Machine-learning estimates for known or invented materials (not simulated directly).

With ML-r2SCAN+U, we obtain for Sr<sub>3</sub>NiO<sub>4</sub> (R-3c) a predicted E<sub>gap</sub> of 2.51 eV.
With ML-r²SCAN, we obtain for YZrO<sub>3</sub> (C2) a predicted E<sub>gap</sub> of 0.71 eV.
With ML-r2SCAN+U, we obtain for Al<sub>2</sub>In<sub>2</sub>Fe<sub>3</sub>Sn<sub>2</sub>O<sub>14</sub> (C2/c) a predicted E<sub>gap</sub> of 0.78 eV.
With ML-r²SCAN, we obtain for SrNiGeN (P4/nmm) a predicted E<sub>gap</sub> of 0.00 eV.